Estimated by a model fitted to DFT

| compound | case | method | remark | result |
|---|---|---|---|---|
| polar orthorhombic HfO2 | Ta on Hf's site next to Ti on Hf's site | surrogate HSE06 | shallow levels aren't counted | E_C − ε(+3/+2) 5.78 eV |
| 4H-SiC | 1NN complex of N at an interstitial site with one Al atom in place of a host C atom | ML-predicted HSE06 | - | defect-pair binding energy for Al_C(+1) + N_i(+1) → Al_C–N_i(+2) 1.9 eV |